Estimated by a model fitted to DFT

Compound; Space group; Case; Theory; Result
zinc-blende GaAs; -; one B atom in place of a host Ga atom and Sb on the Ga sublattice on neighbouring sites; ML-estimated HSE06; binding energy (positive if they attract) (B_Ga(0) + Sb_Ga(+2) → B_Ga–Sb_Ga(+2)) 0.01 eV
α-quartz SiO2; -; Br_O–V_O complex in charge state +1; ML-predicted r2SCAN; rate-limiting migration barrier 4.84 eV
YF3; -; Hf interstitial carrying total charge +2, orthorhombic; ML-HSE06; rate-limiting migration barrier 1.76 eV
SiC; P63mc; 0 state of Ta substituting Si and migrating via a Si vacancy, 4H; surrogate r2SCAN; rate-limiting migration barrier 4.59 eV
CuAu-I ordered InGaAs2; P-4m2; La_In-Y_In complex, an ordered alloy; surrogate HSE06; reaction energy gain for La_In(0) + Y_In(0) → La_In–Y_In(0) -0.04 eV
silicon; -; K on the Si sublattice adjacent to C on the Si sublattice; ML-estimated HSE06; binding energy of the complex formed via C_Si(0) + K_Si(+1) → C_Si–K_Si(+1) 1.4 eV
rutile SnO2; -; Ca on Sn's site next to Te on O's site; estimated HSE06; binding energy of the complex formed via Ca_Sn(0) + Te_O(+2) → Ca_Sn–Te_O(+2) 3.96 eV
beta-Ga2O3; -; nearest-neighbor pair of a N interstitial and a Be_Ga substitution; ML-estimated HSE06; energy lowering upon pairing, Be_Ga(+1) + N_i(+2) → Be_Ga–N_i(+3) 1.29 eV